Surrogate-model predictions

[ML-HSE] bixbyite In2O3 (space group Ia-3), F on O's site next to Te on O's site: pairing energy (> 0 is attractive) for F_O^{•} + Te_O^{×} → (F_O–Te_O)^{•} = 0.31 eV
[estimated HSE] zinc-blende ZnS (space group F-43m), F–Ga complex (F_S–Ga_Zn): pairing energy (> 0 is attractive) for F_S′ + Ga_Zn^{•} → (F_S–Ga_Zn)^{×} = 1.31 eV
[ML-estimated HSE] θ-Al2O3 (space group C2/m), Ge on Al's site next to Hf on Al's site: pairing energy (> 0 is attractive) for Ge_Al^{•} + Hf_Al^{•} → (Ge_Al–Hf_Al)^{••} = -0.5 eV
[surrogate HSE] cubic C (space group Fd-3m), Pt–vacancy pair (Pt_C–V_C): pairing energy (> 0 is attractive) for Pt_C^{×} + V_C^{×} → (Pt_C–V_C)^{×} = 8.94 eV
[ML-HSE] GaAs, Te–Y complex (Te_As–Y_Ga): pairing energy (> 0 is attractive) for Fermi level at the conduction band minimum = 0.05 eV
[ML-predicted HSE] cuprite Cu2O, Be–vacancy complex (Be_Cu–V_Cu): pairing energy (> 0 is attractive) for Be_Cu^{•} + V_Cu′ → (Be_Cu–V_Cu)^{×} = 1.13 eV
[estimated HSE] 3C-SiC (space group F-43m), Ge–O complex (Ge_Si–O_C): pairing energy (> 0 is attractive) for Ge_Si^{×} + O_C^{•} → (Ge_Si–O_C)^{•} = 0.26 eV
[ML-HSE] zinc-blende CdTe (space group F-43m), P on Cd's site next to Se on Te's site: pairing energy (> 0 is attractive) for neutral pair from neutral constituents = 0.26 eV